Q: What does ML-DFT-HSE06 give for Ga5Ge19Si14Se5S57 glass (at.%) (remark: a learned potential made the glass)?
A: The predicted electronic band gap ignoring tail states is 2.91 eV.

Task: estimate the ML-DFT-HSE06 result for Al2O3–SiO2 glass (68.1 mol% Al2O3, 31.9 mol% SiO2) (remark: a learned potential made the glass).
Answer: predicted E_gap (incl. tail states) 5.39 eV

Task: estimate the ML-r2SCAN+D3 result for amorphous As14S14Te66Se6 (remark: a learned potential made the glass).
Answer: predicted electronic band gap ignoring tail states 1.00 eV

Task: estimate the ML-DFT-r2SCAN result for amorphous Si57Al25Y18 oxynitride with 6% N (remark: a learned potential made the glass).
Answer: predicted E_gap (incl. tail states) 4.14 eV

Task: estimate the ML-DFT-r2SCAN result for amorphous Sr48Si30Al13Mg9 oxide (remark: a learned potential made the glass).
Answer: predicted E_gap (incl. tail states) 4.03 eV

Q: What does ML-DFT-HSE06 give for Ge45Si23Se32 glass (at.%) (remark: a learned potential made the glass)?
A: The predicted electronic band gap ignoring tail states is 1.73 eV.

Task: estimate the ML-DFT-HSE06 result for Si0.59Y0.31Al0.1O0.95N0.56 glass (remark: a learned potential made the glass).
Answer: predicted E_gap (incl. tail states) 4.45 eV

Q: What does ML-DFT-r2SCAN give for amorphous Ti60Si32Ta8 oxynitride with 40% N (remark: a learned potential made the glass)?
A: The predicted E_gap (incl. tail states) is 1.98 eV.

Q: What does ML-DFT-HSE06 give for Ga11Si8Te48Se33 glass (at.%) (remark: a learned potential made the glass)?
A: The predicted electronic band gap ignoring tail states is 1.51 eV.

Q: What does ML-DFT-HSE06 give for (Al2O3)0.642(Y2O3)0.17(Ta2O5)0.075(SiO2)0.113 glass (remark: a learned potential made the glass)?
A: The predicted E_gap (incl. tail states) is 5.30 eV.

Task: estimate the ML-r2SCAN+D3 result for Ge53Se36S11 glass (at.%) (remark: a learned potential made the glass).
Answer: predicted electronic band gap ignoring tail states 1.43 eV

Task: estimate the ML-r2SCAN+D3 result for amorphous As34Ge7Si46S13 (remark: a learned potential made the glass).
Answer: predicted electronic band gap ignoring tail states 1.59 eV

Q: What does ML-DFT-HSE06 give for Ge32Si21Se35S12 glass (at.%) (remark: a learned potential made the glass)?
A: The predicted electronic band gap ignoring tail states is 1.97 eV.

Task: estimate the ML-DFT-HSE06 result for (MgO)0.67(TiO2)0.28(SiO2)0.05 glass (remark: a learned potential made the glass).
Answer: predicted E_gap (incl. tail states) 4.48 eV

Q: What does ML-DFT-r2SCAN give for Si0.88Mg0.09Ta0.03O0.98N0.63 glass (remark: a learned potential made the glass)?
A: The predicted E_gap (incl. tail states) is 3.00 eV.

Task: estimate the ML-DFT-r2SCAN result for amorphous Si56Mg32Sc12 oxynitride with 9% N (remark: a learned potential made the glass).
Answer: predicted E_gap (incl. tail states) 3.71 eV

Q: What does ML-DFT-r2SCAN give for Si0.75Sc0.16Ti0.09O0.96N0.64 glass (remark: a learned potential made the glass)?
A: The predicted E_gap (incl. tail states) is 2.20 eV.

Q: What does ML-DFT-HSE06 give for Ga6Ge11Sb13Se70 glass (at.%) (remark: a learned potential made the glass)?
A: The predicted electronic band gap ignoring tail states is 1.99 eV.

Q: What does ML-DFT-r2SCAN give for amorphous Sn74Sc26 oxynitride with 11% N (remark: a learned potential made the glass)?
A: The predicted E_gap (incl. tail states) is 2.42 eV.

Task: estimate the ML-DFT-r2SCAN result for (Y2O3)0.381(Al2O3)0.206(SiO2)0.413 glass (remark: a learned potential made the glass).
Answer: predicted E_gap (incl. tail states) 4.48 eV

Q: What does ML-DFT-HSE06 give for (SiO2)0.726(Al2O3)0.159(Y2O3)0.115 glass (remark: a learned potential made the glass)?
A: The predicted E_gap (incl. tail states) is 5.80 eV.

Task: estimate the ML-r2SCAN+D3 result for amorphous As17S61Se22 (remark: a learned potential made the glass).
Answer: predicted electronic band gap ignoring tail states 2.01 eV

Q: What does ML-r2SCAN+D3 give for As20Te17Se63 glass (at.%) (remark: a learned potential made the glass)?
A: The predicted electronic band gap ignoring tail states is 1.38 eV.

Q: What does ML-DFT-r2SCAN give for (SiO2)0.601(Y2O3)0.273(Ta2O5)0.126 glass (remark: a learned potential made the glass)?
A: The predicted E_gap (incl. tail states) is 4.17 eV.